# Machine-learning estimates for known or invented materials (not calculations)

With ML-HSE06, we obtain for orthorhombic Pr4O4Se3 (Amm2, No. 38) (remark: 4f levels left out) an estimated bandgap energy of 2.21 eV. Calculations on amorphous Co76Si16B8 with ML-r2SCAN (remark: a learned potential made the glass; the modulus is about 15% above a fully relaxed glass's) yield a tensile modulus of 170 GPa. With ML-r2SCAN+rVV10, we obtain for amorphous P42Si42Hf16 oxide (remark: a learned potential made the glass) a tensile modulus of 63 GPa. Calculations on non-crystalline 65.8SiO2–20.1Sc2O3–14.1Y2O3 (mol%) with an ML model of a learned potential yield a mass density of 3.37 g cm⁻³. Calculations on the Ba (110)/olivine-structured Mg2SiO4 (100) interface with ML-r2SCAN+rVV10 with HSE06 band edges yield an n-type barrier height of 1.58 eV. Calculations on LaCu2 on top of Si (001), with segregated Ga with ML-r2SCAN with HSE06 band edges (remark: this method failed a lab check) yield an n-type barrier height of 0.30 eV. With ML-r2SCAN+rVV10, we obtain for the MgCu2-type HfMo2 (110)/monoclinic SrAl4O7 (110) interface (remark: this method failed a lab check) an ideal work of separation of 2.50 J/m2. Calculations on RhSi on top of β-Ga2O3 (100) with ML-r2SCAN with HSE06 band edges (remark: this method failed a lab check) yield an n-type barrier height of 0.43 eV. With ML-r2SCAN+rVV10, we obtain for the NaCl-type NaI (100)/cubic YB6 (111) interface (remark: this method failed a lab check) an ideal work of separation of 0.40 J/m2. With ML-r2SCAN, we obtain for a dilute La solute in Ga (Fm-3m) a solution energy E_sol (elemental solute reference) of -0.77 eV. Calculations on amorphous Bi0.6Ti0.4O1.7 on 4H-SiC with ML-r2SCAN with hybrid band edges (remark: a learned potential made the glass; this method failed a lab check) yield an electron barrier height of -0.46 eV. With ML-r2SCAN+rVV10, we obtain for the D03 Fe3Si (111)/cubic LiCl (100) interface, coincidence cell 2 (remark: this method failed a lab check) an ideal work of separation of 0.61 J/m2. Calculations on tetragonal NaCd2AlTe4 (I-42m, No. 121) with ML-HSEsol (remark: without LO-TO splitting) yield a top zone-centre optical mode of 318 1/cm. Calculations on Pbam Bi2Al4O9(100) on P4/nmm NdOBr(001) with ML-r2SCAN+rVV10 (remark: this method failed a lab check) yield an ideal work of separation of 0.12 J/m2. With an ML model of the study of a defect (r2SCAN+rVV10, against HSE06's band edges), we obtain for a H_i center in monoclinic InCr5Se8 (C2/m, No. 12) (remark: further charges may be stable) a defect formation energy E_f (E_F at midgap, most favorable chemical potentials) of 1.44 eV. Calculations on an In_Cd center in cubic CdZn7Se8 (F-43m, No. 216) with ML-r2SCAN with HSE06 band edges (remark: further charges may be stable) yield a charge-state transition level (+1/0) referenced to the VBM of 2.18 eV. Calculations on monoclinic VPS4 (C2/m, No. 12) with ML-r2SCAN+rVV10 yield an estimated bandgap energy of 0.37 eV. Calculations on the 4H-SiC–a-Ta0.8Pr0.2O2.3 interface with ML-r2SCAN with hybrid band edges (remark: a learned potential made the glass; this method failed a lab check; 4f levels left out) yield an electron barrier height of 0.36 eV. With ML-r2SCAN, we obtain for Ca4Al3Tl3Hg2O14 (C2) a clamped-ion dielectric permittivity ε(∞) of 4.42. With ML-r2SCAN+U, we obtain for the (110) surface of CoSb2O6 (Pbcn) (from the bulk band edges) an IP of 7.23 eV. Calculations on the Y (0001)/Re-terminated rhenium diboride-structured ReB2 (0001) interface with ML-r2SCAN+rVV10 (remark: this method failed a lab check) yield an ideal work of separation of 3.53 J/m2. With ML-r2SCAN, we obtain for a crystalline Sr3VN4 electrode on a-ZrO2 (remark: a learned potential made the glass; this method failed a lab check) an EWF of 3.70 eV. Calculations on NaTlCd2Br8 (P-1) with ML-r2SCAN+U+rVV10 yield an effective mass of electrons of 0.65 m0. Calculations on ScRh on top of InP (001) with ML-r2SCAN with HSE06 band edges (remark: this method failed a lab check) yield an n-type barrier height of 0.18 eV.